Output of a DFT surrogate for known or invented materials

Y2Cr2TeSeS12 (P-31c, #163) by ML-DFT-HSE06 => electronic permittivity 8
Al0.4375Ga0.5625As/AlAs on GaAs(110) by ML-HSE06 + spin-orbit coupling (remark: this method failed a lab check) => electron barrier from the first layer into the second -0.3 eV
amorphous 45GeO2-34MgO-21SiO2 (mol%) by ML-r2SCAN with HSE06's shift (remark: a learned potential made the glass; this method failed a lab check) => predicted Tauc gap 4.6 eV
Sn (100) deposited on AlPO4 (10−12) (berlinite structure) by ML-r2SCAN+rVV10 (remark: this method failed a lab check) => work of separation 0.3 J/m²
Cu2FeIn (Fm-3m, #225), (110) face by ML-DFT-r2SCAN => surface energy 1.2 J/m²
amorphous 88SiO2-12ZnO (mol%) by ML-r2SCAN+rVV10 (remark: a learned potential made the glass) => density 2.4 g/cm³
Cs2Li14Pb3O14 (P-3m1, #164), T = 300 K by ML-DFT-r2SCAN => isotopically pure lattice thermal conductivity 4 W/(m K)
crystalline IrMoC2 gate on Al2O3, with 2 O/nm² at the interface by ML-DFT-r2SCAN (remark: a learned potential made the glass; this method failed a lab check) => effective work function 4.9 eV
bilayer HgSbSe3 by ML-r2SCAN+rVV10 (remark: this method failed a lab check) => work of separation 0.37 J/m²
Ca6GaGe5N6 (Cm) by ML-DFT-HSE06 => predicted band gap 0.0 eV
film of Ga0.5Dy0.5O1.29N0.14 on GaN by ML-r2SCAN with hybrid band edges (remark: a learned potential made the glass; this method failed a lab check; 4f levels left out) => electron barrier 0.9 eV
crystalline W gate on ZrO2 by ML-DFT-r2SCAN (remark: a learned potential made the glass; this method failed a lab check) => effective work function 4.0 eV
a-Sc0.36Si0.35Sr0.22Ti0.07O1.067N0.356 by ML-DFT-HSE06 (remark: a learned potential made the glass) => predicted gap with tail states 3.9 eV
1L ZrS2 supported on In (001) by ML-r2SCAN+rVV10 => unrelaxed work of separation 0.5 J/m²
ThCr2Si2-type BaZn2P2 by ML-DFT-HSE06 => predicted band gap 0.5 eV
Sr2Mg2VO4F5 (P63mc, #186) by ML-DFT-r2SCAN => electronic permittivity 2.8
SrCaSnPN (P21/m) by ML-r2SCAN+rVV10 => mean electron effective mass 0.4 electron masses
AsSi3 (Pna21), (110) surface by ML-DFT-r2SCAN => surface energy 1.0 J/m²
amorphous 58.9TiO2-30HfO2-11.1Al2O3 (mol%) by ML-DFT-r2SCAN (remark: a learned potential made the glass) => static dielectric constant 21
monolayer BiOCl on RuO2(110) by ML-r2SCAN+rVV10 with HSE06 band edges (remark: this method failed a lab check) => electron barrier 0.5 eV
Ir3Pd (Pm-3m) by ML-DFT-r2SCAN => mean linear thermal expansion at 300 K 8 ppm/K
Na2UO4 (Fd-3m, #227) by ML-DFT-r2SCAN => mean lattice thermal conductivity with one isotope of each element at 300 K by the Boltzmann equation in r2SCAN 4 W/(m K)
BaTiSi2O7 (P4/mbm) by ML-DFT-r2SCAN => bulk modulus 119 GPa
Ac2SrO4 (C2/m) by ML-DFT-r2SCAN (remark: without LO-TO splitting) => highest zone-center phonon frequency 515 cm⁻¹
MgIr2 in contact with Ge (100) by ML-r2SCAN with HSE06 band edges (remark: this method failed a lab check) => electron barrier 0.5 eV
a-S8Se81Sn11 by ML-r2SCAN with HSE06's shift (remark: a learned potential made the glass; this method failed a lab check) => predicted Tauc gap 1.4 eV
a-Al0.43Hf0.41Zr0.16O0.93N0.57 by ML-r2SCAN+rVV10 (remark: a learned potential made the glass) => formation energy -2.7 eV/atom
CdV2O6·4H2O (P-1, #2), (001) face, from the bulk band edges by ML-DFT-r2SCAN => ionization potential 7.5 eV
InAs1−xSbx (x = 0.0625)/In0.75Al0.25As0.875Sb0.125 heterojunction, coherently strained to (001)-oriented GaSb by ML-HSE06 + spin-orbit coupling (remark: this method failed a lab check) => hole barrier from the first layer into the second 0.0 eV
LaxY1−xGaO3 (x = 0.5)/NaSbO3 heterojunction, coherently strained to (001)-oriented LaGaO3 by an ML model of a dielectric-dependent hybrid + spin-orbit coupling (remark: this method failed a lab check) => electron barrier from the first layer into the second -3.2 eV
CuUO2Cl4 (P-1, #2) by ML-r2SCAN+U and HSE06 => electronic permittivity 3.4
a-B41Ni54H5 (ρ = 2.924 g/cm³) by ML-r2SCAN+rVV10 (remark: a learned potential made the glass) => formation energy 0.1 eV/atom